At the ML-r2SCAN level, an amorphous SiO$_{2}$/HfO$_{2}$ stack with an oxide layer whose cations are 75% titanium and 25% phosphorus (remark: a learned potential made the glass; this method failed a lab check; the HfO2 is largely crystalline) shows a Vth change of -0.207 V.

According to ML-r2SCAN, an amorphous SiO$_{2}$/HfO$_{2}$ stack with an oxide layer whose cations are 75% tantalum and 25% boron (remark: a learned potential made the glass; this method failed a lab check; the HfO2 is largely crystalline) has a Vth change of -0.211 V.

According to ML-r2SCAN, amorphous SiO$_{2}$/HfO$_{2}$ with a dipole layer of Ti oxide (remark: a learned potential made the glass; this method failed a lab check; the HfO2 is largely crystalline) has a Vth change of -0.090 V.

At the ML-r2SCAN level, an amorphous SiO$_{2}$/HfO$_{2}$ stack with an oxide layer whose cations are 75% lanthanum and 25% scandium (remark: a learned potential made the glass; this method failed a lab check; the HfO2 is largely crystalline) shows a Vth change of -0.540 V.

At the ML-r2SCAN level, an amorphous SiO$_{2}$/HfO$_{2}$ stack with an oxide layer whose cations are 75% thulium and 25% lithium (remark: a learned potential made the glass; this method failed a lab check; the HfO2 is largely crystalline) shows a Vth change of -0.487 V.

At the ML-r2SCAN level, an amorphous SiO$_{2}$/HfO$_{2}$ stack with an oxide layer whose cations are 75% promethium and 25% protactinium (remark: a learned potential made the glass; this method failed a lab check; the HfO2 is largely crystalline) shows a Vth change of -0.377 V.

According to ML-r2SCAN, an amorphous SiO$_{2}$/HfO$_{2}$ stack with an oxide layer whose cations are 50% lanthanum and 50% lithium at a combined areal density of 3.6×10¹⁴ cm⁻² (remark: a learned potential made the glass; this method failed a lab check; the HfO2 is largely crystalline) has a Vth change of -0.793 V.

At the ML-r2SCAN level, amorphous SiO$_{2}$/HfO$_{2}$ with a dipole layer of Ge oxide (remark: a learned potential made the glass; this method failed a lab check; the HfO2 is largely crystalline) shows a Vth change of -0.060 V.